Estimates from a network trained on simulations for possibly hypothetical materials.

HgGa2Te4 (space group Pmm2, No. 25), temperature: 300; ML-r²SCAN+rVV10; isotopically pure average lattice thermal conductivity at 300 K (r2SCAN, BTE): 1.7 W m⁻¹ K⁻¹
Si3N4 (space group P31c); ML-r²SCAN (remark: without LO-TO splitting); highest optical phonon frequency at Γ: 1103 cm-1
Cs2SOF4 (space group C2); ML-r²SCAN+rVV10; G: 7 GPa
Er3CoGe3 (space group C2/m, No. 12); ML-r²SCAN; B_0: 95 GPa
a-N0.6Si0.4O2.3 deposited on 1L-MoS2; ML-r²SCAN with hybrid band edges (remark: a learned potential made the glass; this method failed a lab check); conduction band offset (CBO, the insulator minus the semiconductor): 1.7 eV
amorphous Sb22Ge15S44Te19; ML-HSE (remark: a learned potential made the glass); estimated electronic band gap ignoring tail states: 2.1 eV
β-Al0.75Ga1.25O3/β-Al0.75In0.25GaO3 on β-Al1.5Ga0.5O3(−201); an ML model of a dielectric-dependent hybrid + spin-orbit coupling (remark: this method failed a lab check); conduction band discontinuity ΔE_c (positive if higher in the second layer): -0.2 eV
LiC3 (space group Pa-3); ML-r²SCAN, quasi-harmonic to first order; r2SCAN-calculated average linear thermal expansivity at T = 300 K: 26 ppm/°C